Please note that all values here are machine-learned estimates of the indicated method's results, not actual calculations or measurements. Some random noise has been added.

ML-HSE06 | the Co_i defect and the Zr_i defect in adjacent positions in the bixbyite Y2O3 lattice | neutral complex binding energy | about 2.1 eV
Note that the ML-r2SCAN impurity-modified work of separation for the CuZn(110)/FeSi-type CoSi(110) stack with 9.2 atoms/nm² of O between the layers (remark: not checked against measurements) is 1.3 J/m².
For Nb(110) on YB-ended aluminium diboride-type YB2(11-21) with N impurities at 3.1e14 cm⁻² trapped beneath the film (remark: not checked against measurements), the ML-r2SCAN separation energy per unit area (after relaxation, impurity kept on the side that minimizes the energy) is 3.07 J/m2.
Within the ML-r2SCAN approximation, the work of separation for Sn(100) on Li3PO4(110) (lithiophosphate structure) with 6.9e14 atoms/cm² of Ti trapped beneath the film (remark: not checked against measurements) takes the value about 0.1 J/m².
